Dy<sub>2</sub>Ag<sub>2</sub>Ge<sub>3</sub> (Cmcm) | ML-r2SCAN meta-GGA (remark: 4f levels left out) | estimated band gap: 0.00 eV
interface between Ag(001) and SrMoO<sub>3</sub>(110) (cubic perovskite type) | ML-r2SCAN+rVV10 (remark: this method failed a lab check) | work of separation: 1.07 J/m²
Sr6LaSiGe2 (P-6m2) | ML-DFT (PBEsol) | resistivity at 300 K: 143 μΩ cm
Au-doped Ni at 550 K | ML-r2SCAN meta-GGA | free energy of segregation to grain boundaries: -0.61 eV
junction between NaTa<sub>x</sub>Sb<sub>1−x</sub>O<sub>3</sub> (x = 0.75) and Sr<sub>x</sub>Ca<sub>1−x</sub>SnO<sub>3</sub> (x = 0.5), strained to K<sub>0.5</sub>Ag<sub>0.5</sub>NbO<sub>3</sub> (001) | an ML model of a dielectric-dependent hybrid + spin-orbit coupling (remark: this method failed a lab check) | hole barrier from the first layer into the second: 0.35 eV
ScPd<sub>3</sub>(100) [Pm-3m]/AlN(10-10) [P6<sub>3</sub>mc] Schottky contact, fit 2 | ML-r2SCAN+rVV10 with HSE06 band edges (remark: this method failed a lab check) | electron barrier: 3.04 eV
melt-quenched amorphous PCH (atomic ratio P:C:H = 32:65:3, 2.129 g/cm3) | ML-r2SCAN+rVV10 (remark: a learned potential made the glass) | formation energy: 0.47 eV/atom
Ba5CaTe6 (C2/m) | ML-r2SCAN and r2SCAN+rVV10 | electronic permittivity: 5.48
amorphous Ti59Y30Si11 oxide | ML-r2SCAN meta-GGA (remark: a learned potential made the glass) | estimated gap with tail states: 3.13 eV
interface between Ni(111) and Ta<sub>2</sub>C(0001) (anti-CdI2 type) | ML-r2SCAN+rVV10 (remark: this method failed a lab check) | work of separation: 5.60 J/m²
SiO<sub>2</sub>(001) [P4<sub>1</sub>2<sub>1</sub>2]/HfGeO<sub>4</sub>(112) [I4<sub>1</sub>/a] stack | ML-r2SCAN+rVV10 (remark: this method failed a lab check) | work of separation: 2.66 J/m²
Mn4VAs2O13 (P21) | ML-r2SCAN+U | hole mass: 4.7 m_e